Values estimated by a neural network for real and hypothetical materials:

With ML-r²SCAN+rVV10, we obtain for NiH12C8S2O2 (P-1) a mean electron effective mass of 8.0 m_e. With ML-r²SCAN+rVV10, we obtain for La2PdBi2 (C2/m) a plasma frequency of 0.85 eV. Calculations on V_{O} migration in Sc3Al2InCu4O11 (P1) (ion charge: -2, path: the easiest) with ML-r²SCAN on a learned potential's paths yield a migration barrier of 1.18 eV. Calculations on the Zr3Au–AlP (110) interface with ML-r²SCAN with HSE06 band edges (remark: this method failed a lab check) yield an electron barrier of 0.46 eV.